Properties predicted by machine learning for real and hypothetical materials (not simulated directly):

ML-r²SCAN+rVV10 predicts that cubic TiIr3(100) on a tetragonal Cu2HgSiTe4(110) substrate (remark: this method failed a lab check) has a work of interfacial separation of 2.66 J m⁻². ML-r²SCAN+rVV10 gives hexagonal LaGa2(10-11) on a rhombohedral BiAlO3(11-20) substrate (remark: this method failed a lab check) a work of interfacial separation of 2.11 J m⁻². ML-r²SCAN+rVV10 predicts that P-6m2 MoP(10-11) on Pnma PdGe(011) (remark: this method failed a lab check) has a work of interfacial separation of 2.52 J m⁻². ML-r²SCAN+rVV10 predicts that β-Zr2N2S(0001) on a cubic VH2(111) substrate (remark: this method failed a lab check) has a work of interfacial separation of 1.47 J m⁻².